Estimates, from a fitted model

Columns: ML-estimated volume per atom [Å³]; ML-estimated thermal conductivity [W/mK]; ML-estimated characteristic Debye temperature [K]
Mg0.23Be0.69Ga2N4, 10.6 12.4 649
NaCaP3O9, 12.7 1.73 474
MgRu, 15.7 39.5 359
CuH₂Rh₂Pb₂Br₃, 20 1.25 150
LuH₂S₂Cl, 18.7 1.99 220
LaAl₂Ni₂, 17.8 18.7 288
CsH5Br2O6F4, 14.0 0.79 197
SrBi2HgO5, 17.3 1.19 210